# A fitted model's guesses for real and hypothetical materials

ML-r²SCAN run on Mg2ZnS2O7 (Pnma) finished: conduction-band effective mass = 1.61 m₀
ML-r²SCAN run on amorphous Sc0.65La0.19Si0.16O1.58 (remark: a learned potential made the glass) finished: zero-frequency dielectric constant = 18.3
ML-r²SCAN run on amorphous Si42Sc26Al20Ti12 oxide (remark: a learned potential made the glass) finished: estimated Eg including tail states = 3.36 eV
ML-r²SCAN run on Zr2SiN (R-3m) finished: K0 = 171 GPa
ML-r²SCAN+U run on Ti9O17 (P-1), neutral O vacancy, O-rich finished: defect formation energy = 5.40 eV
ML-r²SCAN run on Ti2CoSi2 (P4/mbm), Co–Ti antisite pair, charge: 0 finished: energy cost of swapping two nearby atoms = 2.45 eV
ML-HSE06 run on bischofite (MgCl2·6H2O), antisite chlorine on the hydrogen sublattice (remark: further charges may be stable) finished: (+/0) CTL above the VBM = 1.87 eV
ML-r²SCAN run on OsZn2 (Fm-3m) (remark: without LO-TO splitting) finished: highest optical phonon frequency at Γ = 221 cm⁻¹